Estimates, from a fitted model

For each compound: ML-estimated work function [electron-volts]; ML-estimated volume per atom [Å³]
Cs0.95Na0.05 1.98 106.9
La0.75Sr0.25MnO3 4.65 11.93
Ta0.95Nb0.05C0.96 [Fm-3m] 4.07 11.01
CsHo2P2 1.64 29.9
K2SeI6 [Fm-3m, #225] 5.17 39.8
CsRu2As2 1.89 23.8
Y3B2P5 4.13 18.63
La0.29Sr0.71B6 2.53 10.38